Estimated by a model fitted to DFT

According to ML-estimated r²SCAN+rVV10, cubic RuAl(100)/fcc Ni(100) has a work of separation (WoS) of 4.67 J m⁻².

According to ML-estimated r²SCAN+rVV10, Fm-3m Th(111) on Cmc21 Ag2GeS3(110) (remark: this method failed a lab check: work of separation) has a work of separation (WoS) of 2.96 J m⁻².

At the ML-estimated r²SCAN+rVV10 level, P63/mmc Ti3SiC2(0001) on P6/mmm ZrB2(10-11) shows a work of separation (WoS) of 3.97 J m⁻².

At the ML-estimated r²SCAN+rVV10 level, cubic FeCo(110)/orthorhombic Sr₃GeO(100) (remark: this method failed a lab check: work of separation) shows a work of separation (WoS) of 1.29 J m⁻².

At the ML-estimated r²SCAN+rVV10 level, orthorhombic SrHfO₃(001)/half-Heusler VFeSb(110) shows a work of separation (WoS) of 2.19 J m⁻².

According to ML-estimated r²SCAN+rVV10, orthorhombic HfSi₂(010)/tetragonal WSi₂(001) has a work of separation (WoS) of 3.58 J m⁻².

At the ML-estimated r²SCAN+rVV10 level, P6/mmm LaZn5(0001) on Pm-3m ErMg(110) shows a work of separation (WoS) of 2.68 J m⁻².

According to ML-estimated r²SCAN+rVV10, monoclinic CoGe(001)/cubic Sc₃InN(110) has a work of separation (WoS) of 3.37 J m⁻².

At the ML-estimated r²SCAN+rVV10 level, tetragonal BaZrN₂(001)/cubic Li₂Se(110) shows a work of separation (WoS) of 0.69 J m⁻².

According to ML-estimated r²SCAN+rVV10, fcc Al(100)/cubic YPd₃(111) has a work of separation (WoS) of 3.17 J m⁻².

At the ML-estimated r²SCAN+rVV10 level, B₂₇-TiB(210)/bcc V(100) shows a work of separation (WoS) of 4.2 J m⁻².

At the ML-estimated r²SCAN+rVV10 level, L12 HfIr₃(110)/cubic GaAs(110) (remark: this method failed a lab check: work of separation) shows a work of separation (WoS) of 3.49 J m⁻².

At the ML-estimated r²SCAN+rVV10 level, hexagonal PdTe(10-10)/CsCl-type NdCd(100) shows a work of separation (WoS) of 2.64 J m⁻².

At the ML-estimated r²SCAN+rVV10 level, Pm-3m HoHg(110) on Cmcm CaAg(111) shows a work of separation (WoS) of 1.66 J m⁻².

At the ML-estimated r²SCAN+rVV10 level, cubic TiC(100)/half-Heusler HoNiSb(110) (remark: this method failed a lab check: work of separation) shows a work of separation (WoS) of 1.93 J m⁻².

According to ML-estimated r²SCAN+rVV10, hexagonal WN(0001)/pyrochlore Ca₂Ta₂O₇(110) (remark: this method failed a lab check: work of separation) has a work of separation (WoS) of 1.33 J m⁻².

At the ML-estimated r²SCAN+rVV10 level, Cmcm HfSi2(001) on P4/nmm LaCuOS(101) (remark: this method failed a lab check: work of separation) shows a work of separation (WoS) of 1.38 J m⁻².

According to ML-estimated r²SCAN+rVV10, tetragonal TaO₂(100)/rhombohedral LiPb(10-11) has a work of separation (WoS) of 1.2 J m⁻².

According to ML-estimated r²SCAN+rVV10, cubic TaC(100)/L12 NbIr₃(100) has a work of separation (WoS) of 3.67 J m⁻².

According to ML-estimated r²SCAN+rVV10, hexagonal LiPd(0001)/monoclinic Pt₆Si₅(001) has a work of separation (WoS) of 3.15 J m⁻².

According to ML-estimated r²SCAN+rVV10, hexagonal Ta₂AlC(0001)/hexagonal LaZn₅(0001) has a work of separation (WoS) of 4.31 J m⁻².

According to ML-estimated r²SCAN+rVV10, antiperovskite Sr₃BiN(110)/orthorhombic ThS₂(100) has a work of separation (WoS) of 0.97 J m⁻².

According to ML-estimated r²SCAN+rVV10, F-43m GaSb(110) on Pm-3m SrZrO3(100) has a work of separation (WoS) of 0.63 J m⁻².

At the ML-estimated r²SCAN+rVV10 level, Mg(0001) deposited on Nb-terminated NbB₂(0001) (remark: this method has passed no lab check, and failed one on pairs that react) shows an interfacial cleavage energy of 3 J m⁻².

At the ML-estimated r²SCAN+rVV10 level, F-43m CuCl(110) on Fm-3m NaCl(100) shows a work of separation (WoS) of 0.15 J m⁻².

At the ML-estimated r²SCAN+rVV10 level, R-3m Sb2Te3(0001) on Fm-3m MgS(100) shows a work of separation (WoS) of 0.3 J m⁻².

According to ML-estimated r²SCAN+rVV10, α-MoB(001)/rhombohedral Sb₂Te₃(0001) (remark: this method failed a lab check: work of separation) has a work of separation (WoS) of 1.03 J m⁻².

According to ML-estimated r²SCAN+rVV10, cubic HoTl(111)/cubic SnTe(111) (remark: this method failed a lab check: work of separation) has a work of separation (WoS) of 1.9 J m⁻².

According to ML-estimated r²SCAN+rVV10, tetragonal TiGa₃(112)/hexagonal Pd₂Ge(10-10) has a work of separation (WoS) of 2.74 J m⁻².

According to ML-estimated r²SCAN+rVV10, NiAl(110) deposited on zinc blende-type SiC(110) (remark: this method failed its lab check) has an interfacial cleavage energy of 2.85 J m⁻².

At the ML-estimated r²SCAN+rVV10 level, Pu2C3-type Y₂C₃(100)/tetragonal V₃B₂(100) shows a work of separation (WoS) of 3.74 J m⁻².

According to ML-estimated r²SCAN+rVV10, hexagonal Ti₅Si₃(10-10)/B2 ErMg(110) has a work of separation (WoS) of 2.98 J m⁻².